Bi1 Gd3 O14 Ti4 [P21]
functional: ML-PBEsol+U
electronic part of the relative permittivity (εel): 6.32